Machine-learning estimates, not calculations

ML-predicted r2SCAN+rVV10 predicts that NaCl(110) (Fm$\bar{3}$m)/RbIO$_{3}$(11$\bar{2}$0) (R3m) has a W$_{sep}$ of 0.36 J m-2. ML-predicted r2SCAN+rVV10 gives NiB(010) (Cmcm)/NiO(100) (Fm$\bar{3}$m) (remark: this method failed a lab check: work of separation) a W$_{sep}$ of 2.16 J m-2. ML-predicted r2SCAN+rVV10 gives Zr$_{5}$Te$_{4}$(100) (I4/m)/ScS(100) (Fm$\bar{3}$m) a W$_{sep}$ of 0.49 J m-2. ML-predicted r2SCAN+rVV10 gives YSi(001) (Cmcm)/Sr$_{3}$Sn$_{2}$O$_{7}$(100) (Cmcm) (remark: this method failed a lab check: work of separation) a W$_{sep}$ of 1.26 J m-2. ML-predicted r2SCAN+rVV10 gives CaTi$_{2}$O$_{4}$(001) (Cmcm)/V$_{2}$C(110) (Pbcn) a W$_{sep}$ of 2.83 J m-2. ML-predicted r2SCAN+rVV10 gives P21212 Pd7Se4(010) on R-3m CdCN2(01-12) (remark: this method failed a lab check: work of separation) a W$_{sep}$ of 0.99 J m-2. ML-predicted r2SCAN+rVV10 gives Rb$_{2}$O(100) (Fm$\bar{3}$m)/BaI$_{2}$(100) (Pnma) a W$_{sep}$ of 0.29 J m-2. ML-predicted r2SCAN+rVV10 gives AgMg(110)/TaN(10$\bar{1}$1) (ε-TaN structure) (remark: this method has passed no lab check, and failed one on pairs that react) a W$_{sep}$ of 2.21 J m-2. ML-predicted r2SCAN+rVV10 gives Mo$_{2}$GaC(10$\bar{1}$2) (P6$_{3}$/mmc)/YSi(010) (Cmcm) a W$_{sep}$ of 2.28 J m-2. ML-predicted r2SCAN+rVV10 gives SnO(001) (P4/nmm)/MnO(100) (Fm$\bar{3}$m) a W$_{sep}$ of 0.5 J m-2. ML-predicted r2SCAN+rVV10 predicts that Pd$_{7}$Se$_{2}$(001) (P2$_{1}$/c)/ZnSnP$_{2}$(100) (I$\bar{4}$2d) (remark: this method failed a lab check: work of separation) has a W$_{sep}$ of 2.29 J m-2. ML-predicted r2SCAN+rVV10 predicts that Pm-3m YbIn(110) on P63/mmc TlInS2(10-12) (remark: this method failed a lab check: work of separation) has a W$_{sep}$ of 1.33 J m-2. ML-predicted r2SCAN+rVV10 predicts that TiTc(111) (Pm$\bar{3}$m)/Mg$_{2}$GeO$_{4}$(111) (Fd$\bar{3}$m) (remark: this method failed a lab check: work of separation) has a W$_{sep}$ of 2.43 J m-2. ML-predicted r2SCAN+rVV10 predicts that ScPt$_{3}$(100) (Pm$\bar{3}$m)/LuS(100) (Fm$\bar{3}$m) has a W$_{sep}$ of 3.82 J m-2. ML-predicted r2SCAN+rVV10 gives Ti$_{3}$AlC(100) (Pm$\bar{3}$m)/CoGe(001) (C2/m) a W$_{sep}$ of 3.82 J m-2. ML-predicted r2SCAN+rVV10 predicts that AlB$_{2}$(10$\bar{1}$2) (P6/mmm)/Ag(111) (Fm$\bar{3}$m) has a W$_{sep}$ of 1.84 J m-2. ML-predicted r2SCAN+rVV10 predicts that RuO$_{2}$(110) (P4$_{2}$/mnm)/CuGaSe$_{2}$(101) (I$\bar{4}$2d) (remark: this method failed a lab check: work of separation) has a W$_{sep}$ of 1.23 J m-2. ML-predicted r2SCAN+rVV10 gives Pd$_{4}$Se(100) (P$\bar{4}$2$_{1}$c)/Hf$_{5}$Ge$_{3}$(10$\bar{1}$0) (P6$_{3}$/mcm) a W$_{sep}$ of 4.79 J m-2. ML-predicted r2SCAN+rVV10 gives LaB$_{6}$(111) (Pm$\bar{3}$m)/Ti$_{2}$O(0001) (P$\bar{3}$m1) a W$_{sep}$ of 4.03 J m-2. ML-predicted r2SCAN+rVV10 predicts that Fe$_{3}$O$_{4}$(100) (Fd$\bar{3}$m)/TbHg(100) (Pm$\bar{3}$m) has a W$_{sep}$ of 3.56 J m-2. ML-predicted r2SCAN+rVV10 predicts that TiSe(10$\bar{1}$0) (P6$_{3}$/mmc)/TaN(10$\bar{1}$0) (P$\bar{6}$m2) has a W$_{sep}$ of 0.69 J m-2. ML-predicted r2SCAN+rVV10 predicts that MoC(11$\bar{2}$0) (P$\bar{6}$m2)/PdGa(100) (P2$_{1}$3) has a W$_{sep}$ of 3.26 J m-2. ML-predicted r2SCAN+rVV10 predicts that CoPt(100) (P4/mmm)/RuSi(100) (P2$_{1}$3) (remark: this method failed a lab check: work of separation) has a W$_{sep}$ of 3.73 J m-2. ML-predicted r2SCAN+rVV10 gives CaTiO$_{3}$(010) (Pnma)/Ge(110) (Fd$\bar{3}$m) a W$_{sep}$ of 0.85 J m-2. ML-predicted r2SCAN+rVV10 gives Nd(0001) (P6$_{3}$/mmc)/Hf$_{2}$Ge(112) (I4/mcm) a W$_{sep}$ of 2.64 J m-2. ML-predicted r2SCAN+rVV10 predicts that P3121 Se(10-10) on P-3m1 SrMg2Bi2(0001) has a W$_{sep}$ of 0.62 J m-2. ML-predicted r2SCAN+rVV10 gives WC(11$\bar{2}$0) (P$\bar{6}$m2)/Nb$_{3}$Pt(110) (Pm$\bar{3}$n) a W$_{sep}$ of 4.99 J m-2. ML-predicted r2SCAN+rVV10 gives SrTe(100) (Fm$\bar{3}$m)/AlSb(110) (F$\bar{4}$3m) a W$_{sep}$ of 0.28 J m-2. ML-predicted r2SCAN+rVV10 predicts that Mo$_{3}$B$_{2}$(110) (P4/mbm)/ThP(100) (Fm$\bar{3}$m) has a W$_{sep}$ of 2.83 J m-2. ML-predicted r2SCAN+rVV10 gives CdTe(110) (F$\bar{4}$3m)/CaHBr(001) (P4/nmm) a W$_{sep}$ of 0.17 J m-2. ML-predicted r2SCAN+rVV10 predicts that CuSe$_{2}$(010) (Pnnm)/AlTi$_{4}$N$_{3}$(0001) (P6$_{3}$/mmc) has a W$_{sep}$ of 3.92 J m-2. ML-predicted r2SCAN+rVV10 predicts that NbO(100) (Pm$\bar{3}$m)/Rb$_{2}$HgO$_{2}$(001) (I4/mmm) (remark: this method failed a lab check: work of separation) has a W$_{sep}$ of 1.63 J m-2.